crystal & space group & theory & electron effective mass [m0] \\
\hline
TlBi$_{2}$Cl$_{7}$ & P$\bar{1}$, #2 & ML-r²SCAN+rVV10 & 1.4 \\
CoMnSb2O6 & C2/c & ML-r²SCAN+U & 1.9 \\
CdZnHfS4 & Ima2 & ML-r2SCAN & 0.4 \\
Ca$_{3}$Co$_{2}$Cr$_{2}$O$_{12}$ & P1, #1 & ML-r²SCAN+U & 4 \\
MgZnCu$_{6}$O$_{8}$ & R3, #146 & ML-r2SCAN & 3 \\
CsHgInSe$_{3}$ & C2/c, #15 & ML-r²SCAN+rVV10 & 0.21 \\
Cs$_{3}$Ba$_{2}$NpO$_{6}$ & C2/m, #12 & ML-r²SCAN+rVV10, without spin-orbit coupling, over all directions & 6 \\
RbNa$_{2}$SmI$_{6}$ & R3, #146 & ML-r²SCAN+rVV10 & 5 \\
PuBr$_{2}$I$_{2}$ & Cmmm, #65 & ML-r²SCAN+rVV10 & 8 \\
Al12CrSO24 & P1 & ML-r²SCAN+rVV10 & 21 \\
γ-chlorpropamide (C$_{10}$H$_{13}$ClN$_{2}$O$_{3}$S) & - & ML-r²SCAN+rVV10 & 7 \\
MgRu$_{2}$O$_{6}$ & P$\bar{3}$1m, #162 & ML-r²SCAN+U & 2.4 \\
Li$_{7}$O$_{2}$At$_{3}$ & P$\bar{1}$, #2 & ML-r2SCAN & 0.3 \\
Al3In2As3P2 & Cc & ML-r2SCAN & 0.27 \\
Rb$_{3}$Na$_{3}$CaBr$_{8}$ & R$\bar{3}$m, #166 & ML-r²SCAN+rVV10 & 0.4 \\
SnNTe & P2$_{1}$/c, #14 & ML-r²SCAN+rVV10 & 0.22 \\
GaSeCl & Pmn2$_{1}$, #31 & ML-HSE06 with spin-orbit coupling where it matters, over all directions & 0.4 \\
Ca3Y3B11N4O18 & P1 & ML-r²SCAN+rVV10 & 1.1 \\
RbCl$_{3}$ & Pnma, #62 & ML-r²SCAN+rVV10 & 8 \\
Ca$_{9}$Lu$_{6}$In$_{4}$O$_{24}$ & P2, #3 & ML-r²SCAN+rVV10 & 0.5 \\
Na$_{2}$TlInO$_{4}$ & P2/m, #10 & ML-r2SCAN & 0.3 \\
Si$_{2}$O$_{3}$F$_{2}$ & I2$_{1}$3, #199 & ML-HSE06 with spin-orbit coupling where it matters, over all directions & 0.6 \\
C10H9Mo2N3O8 & P3m1 & ML-r²SCAN+rVV10 & 5 \\
CrPaP2N6 & C2/c & ML-r2SCAN & 4 \\